1. As2Se2S [R3m]: ML-DFT-HSE06 estimated band gap 1.09 eV
2. Th₃TiN₄ (100) [Pm-3m, no. 221]: an ML model of the study of adsorption in HSE06+D4 (starting from r2SCAN's structures) adsorption energy of OH by HSE06+D4 -2.14 eV
3. a-Te₀.₆₅Co₀.₂₇Ge₀.₀₈: ML-r2SCAN with HSE06's shift (remark: a learned potential made the glass; this method failed a lab check) estimated Tauc gap 1.12 eV
4. BaSiN₂(010) covered by Mo₅Si₃(100), fit 2: ML-r2SCAN+rVV10 with HSE06 band edges (remark: this method failed a lab check) electron barrier 2.19 eV
5. Al(111) on Al-ended V2AlC(0001) (211 MAX structure): ML-r2SCAN+rVV10 (remark: this method failed a lab check) work of separation 2.24 J/m²
6. NaBiO₃(0001) grown on GeS(100): ML-r2SCAN+rVV10 with HSE06 band edges valence offset (film less substrate) -2.43 eV
7. Zr₃Cu₄Si₂ in contact with β-Ga₂O₃(001): ML-r2SCAN with HSE06 band edges (remark: this method failed a lab check) electron barrier 0.00 eV
8. CaY₂Si₂ (001) [I4/mmm, no. 139]: ML-DFT-r2SCAN work function 2.57 eV
9. PdCu₂Be₆ (10-14) [R-3m, no. 166]: ML-DFT-r2SCAN surface energy 2.23 J/m²
10. Hf2SbS2 [Cmmm]: ML-r2SCAN+rVV10 plasma frequency 4.07 eV
11. Ru₃Tc on top of SiO₂: ML-DFT-r2SCAN (remark: a learned potential made the glass) unrelaxed work of separation 0.99 J/m²
12. FeSb₃C₈N₈H₂₀F₂₄ [P1, no. 1], vacancy on the F sublattice (V_F): ML-DFT-HSE06 (remark: further charges may be stable) transition level above valence band (+1/0) 2.53 eV
13. C₁₅H₁₆N₂O₃ [P-1, no. 2]: ML-DFT-r2SCAN hole mass 9.9 m_e
14. ZnAl [Cm, no. 8]: ML-DFT-r2SCAN shear modulus 34.1 GPa
15. Ba6Ni9Ir2Ru3O28 [R-3m]: ML-r2SCAN+U bulk modulus 126 GPa
16. La₂AlSe₅ [P2₁/c, no. 14], Se-site F (F_Se), in the growth limit that most favours this defect: ML-r2SCAN+rVV10 with HSE06 band edges (remark: further charges may be stable) formation energy with Fermi level in mid gap 1.15 eV
17. Mn₂Te₃ [P-1, no. 2]: ML-DFT-r2SCAN (remark: without LO-TO splitting) top optical phonon 200 cm⁻¹
18. Ni₃Si(100) covered by ilmenite-type CaSnO₃(0001): ML-r2SCAN+rVV10 (remark: this method failed a lab check) work of separation 1.48 J/m²
19. TeO₃(11-20) covered by NiAl(110): ML-r2SCAN+rVV10 with HSE06 band edges (remark: this method failed a lab check) electron barrier -0.37 eV
20. Ca₄Au₃P [I4/mmm, no. 139]: ML-r2SCAN+rVV10 shear modulus 28.8 GPa
21. Cmcm ScSi(111) on P63mc GaN(0001)A: ML-r2SCAN+rVV10 (remark: this method failed a lab check) work of separation 2.94 J/m²
22. IrGa8As7 [P2/m], temperature: 300: ML-DFT-r2SCAN mean lattice thermal conductivity with one isotope of each element at 300 K by the Boltzmann equation in r2SCAN 8.6 W/(m K)
23. FrLaS2 [R-3m]: ML-r2SCAN+rVV10 estimated band gap 2.72 eV
24. lanthanum stannate (100) [C2/m, no. 12]: ML-DFT-r2SCAN ionization potential 5.70 eV
25. Sr₃PbGa₈S₁₆ [Fddd, no. 70], temperature: 300: ML-DFT-r2SCAN mean lattice thermal conductivity with one isotope of each element at 300 K by the Boltzmann equation in r2SCAN 0.94 W/(m K)
26. InₓAl₁₋ₓAs (x = 0.6875)–GaSb heterointerface, pseudomorphic on InAs(001): ML-HSE06 with spin–orbit coupling (remark: this method failed a lab check) electron barrier from the first layer into the second 0.54 eV
27. Tb₂ScGe₂ (102) [Pm, no. 6]: ML-DFT-r2SCAN work function 3.40 eV
28. Bi₃ScO₆ [P-1, no. 2], Bi self-interstitial (Biᵢ): ML-r2SCAN with HSE06 band edges (remark: further charges may be stable) transition level above valence band (0/-1) 2.49 eV
29. Na₂RhBi [F-43m, no. 216]: ML-r2SCAN+rVV10 bulk modulus 59 GPa
30. amorphous Si39Mg34Al21Ta6 oxide: ML-DFT-r2SCAN (remark: a learned potential made the glass) formation energy -2.97 eV/atom
31. CaZrTe₂Os₂ [I4₁/a, no. 88]: ML-DFT-r2SCAN bulk modulus 101 GPa
32. Be₂B₂O₅ [Pbcn, no. 60]: ML-DFT-r2SCAN mean lattice thermal conductivity with one isotope of each element at 300 K by the Boltzmann equation in r2SCAN 54 W/(m K)